Estimates, from a fitted model

Ta2CuH4F16's ML-estimated band-gap energy is 4.2 electron volts. Cs2Cd2Te3's ML-estimated band-gap energy is 1.7 electron volts. SmV0.9P0.1O4's ML-estimated band-gap energy is 3.8 electron volts. Ba2CuS0.01Te0.99O6's ML-estimated band-gap energy is 2.8 electron volts. Nd0.98Tb0.02Br3's ML-estimated band-gap energy is 4.2 electron volts. Hg0.9S0.55Ga0.45As0.1's ML-estimated band-gap energy is 1.6 electron volts. MgNd2S4's ML-estimated band-gap energy is 2.9 electron volts. SnS1.72Se0.28's ML-estimated band-gap energy is 1.9 electron volts.